Machine-learning estimates, not calculations

Pa-3 ZnSe2(100) on F-43m InAs(110)
functional: ML-estimated r²SCAN+rVV10
work of separation per unit area: 0.47 J/m^2

TaB(111) (Cmcm)/CoSi2(111) (Fm-3m) interface
functional: ML-estimated r²SCAN+rVV10
work of separation per unit area: 3.51 J/m^2

TiSi(001) (Pnma)/Y3TaO7(110) (C2221) interface
functional: ML-estimated r²SCAN+rVV10
remark: this method failed a lab check: work of separation
work of separation per unit area: 2.15 J/m^2

BP(110) (F-43m)/CaI2(0001) (P-3m1) interface
functional: ML-estimated r²SCAN+rVV10
work of separation per unit area: 0.2 J/m^2

Ti9Se2(010) (Pbam)/TaNi2(001) (I4/mmm) interface
functional: ML-estimated r²SCAN+rVV10
work of separation per unit area: 3.41 J/m^2

SrCO3(001) (Pnma)/Ba3As2O8(0001) (R-3m) interface
functional: ML-estimated r²SCAN+rVV10
work of separation per unit area: 1 J/m^2

BaCu2Se2(101) (Pnma)/CaMg2Bi2(0001) (P-3m1) interface
functional: ML-estimated r²SCAN+rVV10
work of separation per unit area: 0.74 J/m^2

Pt3Si(11-1) (C2/m)/LaOF(001) (P4/nmm) interface
functional: ML-estimated r²SCAN+rVV10
remark: this method failed a lab check: work of separation
work of separation per unit area: 0.88 J/m^2

AuZn(111) (Pm-3m)/CuAlS2(110) (I-42d) interface
functional: ML-estimated r²SCAN+rVV10
remark: this method failed a lab check: work of separation
work of separation per unit area: 1.08 J/m^2

PdGe(111) (Pnma)/RbLaO2(0001) (R-3m) interface
functional: ML-estimated r²SCAN+rVV10
remark: this method failed a lab check: work of separation
work of separation per unit area: 0.49 J/m^2

Ti(10-10) (P63/mmc)/MnTe(10-10) (P63/mmc) interface
functional: ML-estimated r²SCAN+rVV10
remark: this method failed a lab check: work of separation
work of separation per unit area: 2.33 J/m^2

V(110) (Im-3m)/CaHI(001) (P4/nmm) interface
functional: ML-estimated r²SCAN+rVV10
remark: this method failed a lab check: work of separation
work of separation per unit area: 0.43 J/m^2

Rh(111) (Fm-3m)/Ac2O3(0001) (P-3m1) interface
functional: ML-estimated r²SCAN+rVV10
remark: this method failed a lab check: work of separation
work of separation per unit area: 1.88 J/m^2

Cr2AlC(0001) (P63/mmc)/Mg(0001) (P63/mmc) interface
functional: ML-estimated r²SCAN+rVV10
work of separation per unit area: 2.94 J/m^2

Sc3InN(100) (Pm-3m)/TaB(111) (Cmcm) interface
functional: ML-estimated r²SCAN+rVV10
work of separation per unit area: 3.35 J/m^2

YSi(001) (Cmcm)/MgAu(110) (Pm-3m) interface
functional: ML-estimated r²SCAN+rVV10
work of separation per unit area: 1.7 J/m^2

Mo(111) (Im-3m)/C(0001) (P63/mmc) interface
functional: ML-estimated r²SCAN+rVV10
work of separation per unit area: 0.98 J/m^2

P4/mmm FePt(101) on P-3m1 MgO2H2(0001)
functional: ML-estimated r²SCAN+rVV10
remark: this method failed a lab check: work of separation
work of separation per unit area: 0.39 J/m^2

W(110) on C-ended Ti3AlC(001) (antiperovskite type)
functional: ML-estimated r²SCAN+rVV10
remark: this method has passed no lab check, and failed one on pairs that react
interface separation energy: 4.71 J/m^2

Cmcm SrSn(001) on P21/c Pt5Se4(001)
functional: ML-estimated r²SCAN+rVV10
work of separation per unit area: 1.39 J/m^2

TiTc(100) (Pm-3m)/Ti3AlN(100) (Pm-3m) interface
functional: ML-estimated r²SCAN+rVV10
work of separation per unit area: 4.7 J/m^2

P-62m Pd2Si(10-10) on Fm-3m K2SnCl6(110)
functional: ML-estimated r²SCAN+rVV10
remark: this method failed a lab check: work of separation
work of separation per unit area: 0.42 J/m^2

Ta2B(101) (I4/mcm)/NbTe4(110) (P4/mcc) interface
functional: ML-estimated r²SCAN+rVV10
work of separation per unit area: 2.59 J/m^2

I41md NbP(001) on P6322 Ni3N(0001)
functional: ML-estimated r²SCAN+rVV10
work of separation per unit area: 4.77 J/m^2

GaF3(10-14) (R-3c)/FeSe2(010) (Pnnm) interface
functional: ML-estimated r²SCAN+rVV10
work of separation per unit area: 1 J/m^2

TbZn(110) (Pm-3m)/Ti5Si3(10-10) (P63/mcm) interface
functional: ML-estimated r²SCAN+rVV10
work of separation per unit area: 3.1 J/m^2

Fm-3m Cu(100) on I4/mmm Pa(101)
functional: ML-estimated r²SCAN+rVV10
work of separation per unit area: 3.46 J/m^2

P4/mmm MnIr(110) on P42/mnm TaO2(110)
functional: ML-estimated r²SCAN+rVV10
work of separation per unit area: 2.17 J/m^2

Ni3Se2(10-11) (R32)/HoAs(100) (Fm-3m) interface
functional: ML-estimated r²SCAN+rVV10
work of separation per unit area: 1.61 J/m^2

LaNi2(111) (Fd-3m)/ZnTe(111)A (F-43m) interface
functional: ML-estimated r²SCAN+rVV10
remark: this method failed a lab check: work of separation
work of separation per unit area: 1.67 J/m^2

Cu3Al(100) (Pmmn)/SnSe(100) (Pnma) interface
functional: ML-estimated r²SCAN+rVV10
remark: this method failed a lab check: work of separation
work of separation per unit area: 0.92 J/m^2

Ir3Si4(100) (Pnma)/Ti8Se3(001) (C2/m) interface
functional: ML-estimated r²SCAN+rVV10
work of separation per unit area: 3.25 J/m^2